Surrogate-model predictions

[ML-estimated r²SCAN+rVV10] Tl2PtCl6(110) [Fm-3m] with a Ta(110) [Im-3m] overlayer (remark: this method failed a lab check: work of separation): interface separation energy = 2.23 J m⁻²